Estimated by a model fitted to DFT

[ML-predicted r²SCAN+rVV10] LaPd3(110) [Pm-3m]/silver(111) [Fm-3m] interface: work of separation = 2.5 J/m²
[ML-predicted r²SCAN+rVV10] MgAg(110) [Pm-3m]/nickel monoboride (111) [Cmcm] interface: work of separation = 2.3 J/m²
[ML-predicted r²SCAN+rVV10] strontium yttrium oxide (001) [Pnma]/thallium hexachloroplatinate (110) [Fm-3m] interface: work of separation = 0.7 J/m²
[ML-predicted r²SCAN+rVV10] I4/mmm Li2CN2(101) on P3121 GeO2(10-11): work of separation = 1.5 J/m²
[ML-predicted r²SCAN+rVV10] Fd-3m HfMo2(110) on Pbam Ti9Se2(010): work of separation = 3.4 J/m²
[ML-predicted r²SCAN+rVV10] molybdenum diselenide (0001) [P63/mmc]/barium sulfide (100) [Fm-3m] interface: work of separation = 0.4 J/m²
[ML-predicted r²SCAN+rVV10] titanium aluminide (101) bonded to TiSi-ended pentatitanium trisilicide (10−11) (remark: this method has passed no lab check, and failed one on pairs that react): work of separation = 3.2 J/m²
[ML-predicted r²SCAN+rVV10] gold(110) [Fm-3m]/titanium monosilicide (001) [Pnma] interface: work of separation = 2.8 J/m²